{"formula": "K2ZnZrSe4", "sg": "Pmn21", "case": "(110) surface", "xc": "ML-r2SCAN meta-GGA", "ionization potential [eV]": 4.39}
{"formula": "Ag₂GeO₃", "sg": "Pmn2₁", "case": "temperature: 300", "xc": "ML-r2SCAN meta-GGA", "isotope-pure κph at T = 300 K, averaged over directions (BTE, r2SCAN) [W/m·K]": 0.94}
{"formula": "BaCd2Fe6S12", "sg": "Immm", "xc": "ML-r2SCAN meta-GGA", "conduction-band effective mass [mₑ]": 4.5}
{"formula": "LaSbO₃", "sg": "R3m", "xc": "ML-r2SCAN meta-GGA", "conduction-band effective mass [mₑ]": 0.92}
{"formula": "YSc2N3", "sg": "P-3m1", "case": "Co on N's site, in the growth that favours it most", "xc": "ML-r2SCAN with HSE06 band edges", "remark": "further charges may be stable", "defect formation energy E^f for a mid-gap Fermi level [eV]": 2.69}
{"formula": "amorphous Ti87Fe13 oxide", "xc": "ML-r2SCAN meta-GGA", "remark": "a learned potential made the glass", "static dielectric constant ε0": 30.2}
{"formula": "Rb₂Se₃(110) (Cmc2₁)/SrMg₂As₂(10-11) (P-3m1) stack", "xc": "ML-r2SCAN+rVV10 with HSE06 band edges", "valence band offset ΔEv (positive if lower in the substrate) [eV]": -0.92}
{"formula": "NdOs₄P₁₂ skutterudite", "case": "Ndᵢ migration, path: the easiest", "xc": "ML-r2SCAN on a learned potential's paths", "migration barrier [eV]": 2.03}